At the ML-r2SCAN level, the Ir3 Ru1(101) surface in P4/mbm shows a vacuum work function of 5.12 eV.